ML-HSE06 gives CuPd5Y6 in Cmmm, no. 65 an estimated band-gap energy of 0.00 eV.
ML-r2SCAN with HSE06 band edges gives Sn_Gd in MoGdO5 in P2_1/c, no. 14 (remark: further charges may be stable) a donor level (+/0) above E_v of 2.39 eV.
ML-HSE06 with spin–orbit coupling predicts that the AlAsSb (Sb content 25%)–GaAsP (P content 12.5%) heterointerface, strained to InP (001) (remark: this method failed a lab check) has a conduction band lineup (GaAs0.875P0.125 measured from AlAs0.75Sb0.25) of -0.40 eV.
ML-r2SCAN predicts that the (01-18) Ti9N10 surface in R-3m, no. 166 has an E_vac − E_F of 3.12 eV.
ML-r2SCAN predicts that AlIn4Y5 in P4/mmm, no. 123 has an incompressibility of 62 GPa.
ML-r2SCAN+rVV10 predicts that La2O3-HfO2-ZrO2 glass (molar ratio 30.7:52.3:17) (remark: a learned potential made the glass) has a gravimetric density of 7.32 g cm⁻³.
ML-r2SCAN gives the (110) AlTlRu surface in Fdd2, no. 43 a surface formation energy of 1.11 J m⁻².
ML-r2SCAN with HSE06 band edges gives N_O in InSiO3 in P-31m, no. 162 (in the growth environment that most promotes this defect) (remark: further charges may be stable) a defect formation energy at mid-gap of 2.65 eV.